LuSc4N6 (space group #12); ML-r2SCAN+rVV10; bulk modulus: 174 GPa
CaYCo4Ge4 (space group #123); ML-DFT-r2SCAN; bulk modulus: 104 GPa
NaSc2ZrO2N2 (space group #166); ML-r2SCAN+rVV10; bulk modulus: 164 GPa
La2GaTe (space group #166); ML-r2SCAN+rVV10; bulk modulus: 52 GPa
Sr3Pd8Pt (space group #166); ML-DFT-r2SCAN; bulk modulus: 110 GPa
Zr2Au3Al5 (space group #36); ML-r2SCAN+rVV10; bulk modulus: 135 GPa
Co3Pt2 (space group #15); ML-DFT-r2SCAN; bulk modulus: 223 GPa
Ti2Cu3Rh3 (space group Pmmm); ML-DFT-r2SCAN; bulk modulus: 204 GPa